All values below are estimates from a machine-learned model of what the named method would give, not calculations or measurements. Some random noise has been added.

In the estimated r2SCAN+rVV10 description of W(110) on LaOBr(001) with sulfur at a coverage of 3/4 ML where the two meet (remark: this method failed a lab check: a work of adhesion's change between two substrates), the relaxed work of separation is 0.41 J/m2.
For the work of adhesion (energy per area to part the interface into relaxed surfaces, leaving the impurity where the energy is lower) for the Re(0001)/Hf-ended SrHfO3(010) stack with oxygen at 2/3 monolayer coverage between the layers (remark: this method failed a lab check: a work of adhesion's change between two substrates), the estimated r2SCAN+rVV10 value is 0.9 J/m2.
The relaxed work of separation (cost per unit area of detaching the film, with the impurity on the more favourable face) for an interface holding 3.5 oxygen atoms per square nanometre between Pd(111) and Mo2C(101) (remark: this method has passed no lab check, and failed one on pairs that react), according to estimated r2SCAN+rVV10, is 2.67 J/m2.
Within estimated r2SCAN, the work of separation after relaxation for the Cu(001)/B-ended TiB2(0001) interface after the addition of titanium at 0.17 monolayer coverage (remark: not checked against measurements) comes to about 3.1 J/m2.
For In(101) bonded to Ta-ended Ta2N(0001) with aluminum at 0.85 monolayer coverage in between (remark: this method has passed no lab check, and failed one on pairs that react), the separation energy per unit area (after relaxation, impurity kept on the side that minimizes the energy) at the estimated r2SCAN+rVV10 level of theory is 2.1 J/m2.
For Li(110) bonded to α-silicon nitride-structured Si3N4(0001) with nitrogen at 1.18 monolayer coverage in between (remark: not checked against measurements), the film-substrate work of separation (including relaxation, with the impurity remaining on the surface where it is more stable) expected from estimated r2SCAN is about 0.7 J/m2.
The work of separation (relaxed, with the impurity staying on whichever surface gives the lower energy) obtained with estimated r2SCAN for a film of Au(111) on baddeleyite-structured HfO2(-111) with 9.2e14 atoms/cm² of carbon at the interface (remark: not checked against measurements) is 0.2 J/m2.
Estimated r2SCAN+rVV10 | the Zr(0001)/Ti-ended TiB2(0001) stack with 13.6 titanium atoms per square nanometre between the layers (remark: this method has passed no lab check, and failed one on pairs that react) | interfacial work of separation | 4.1 J/m2
